compound & method & interface energy [J m-2] \\
\hline
Pd$_{2}$Ge on AlP (001) & ML-r2SCAN meta-GGA & 0.97 \\